Estimates for ideal, clean interfaces

surrogate r2SCAN+rVV10 predicts that orthorhombic Pd3S(001)/cubic Ba3SnO(100) has a work of separation W_sep of 2.46 J/m2.

surrogate r2SCAN+rVV10 gives tetragonal YVO4(100)/tetragonal BaSe3(100) a work of separation W_sep of 0.38 J/m2.

surrogate r2SCAN+rVV10 gives tetragonal FePt(001)/cubic LaSn3(111) a work of separation W_sep of 3.16 J/m2.

surrogate r2SCAN+rVV10 gives cubic NbC(100)/monoclinic Sc2Si2O7(110) (remark: this method failed a lab check: work of separation) a work of separation W_sep of 1.3 J/m2.

surrogate r2SCAN+rVV10 gives P42/mnm RuO2(100) on I-42d CuPN2(101) (remark: this method failed a lab check: work of separation) a work of separation W_sep of 2.47 J/m2.

surrogate r2SCAN+rVV10 predicts that cubic LuRh2(110)/rhombohedral Mo3Te4(10-11) has a work of separation W_sep of 2.1 J/m2.

surrogate r2SCAN+rVV10 predicts that cubic Pd(110)/monoclinic SrBi2O4(100) (remark: this method failed a lab check: work of separation) has a work of separation W_sep of 1.02 J/m2.

surrogate r2SCAN+rVV10 predicts that hexagonal NbSi2(0001)/trigonal ZrS2(0001) (remark: this method failed a lab check: work of separation) has a work of separation W_sep of 0.88 J/m2.

surrogate r2SCAN+rVV10 gives tetragonal CaHBr(001)/cubic ZnRh2O4(100) a work of separation W_sep of 0.46 J/m2.

surrogate r2SCAN+rVV10 predicts that ZrN(110) covered by Ti(0001) (remark: this method has passed no lab check, and failed one on pairs that react) has a work of separation W_sep of 4.24 J/m2.

surrogate r2SCAN+rVV10 gives hexagonal Ho(10-11)/hexagonal NbN(10-11) a work of separation W_sep of 3.35 J/m2.

surrogate r2SCAN+rVV10 predicts that orthorhombic PdSi(101)/orthorhombic P(010) (remark: this method failed a lab check: work of separation) has a work of separation W_sep of 0.95 J/m2.

surrogate r2SCAN+rVV10 gives I4/mmm Ca4P2O(001) on R-3m SrZrN2(10-14) a work of separation W_sep of 0.72 J/m2.

surrogate r2SCAN+rVV10 gives tetragonal WSi2(001)/rhombohedral RbTbSe2(11-20) (remark: this method failed a lab check: work of separation) a work of separation W_sep of 1.06 J/m2.

surrogate r2SCAN+rVV10 predicts that monoclinic NbAs2(10-1)/orthorhombic HfSi2(021) has a work of separation W_sep of 1.62 J/m2.

surrogate r2SCAN+rVV10 predicts that cubic Bi2Ru2O7(100)/orthorhombic HfSi(210) has a work of separation W_sep of 2.34 J/m2.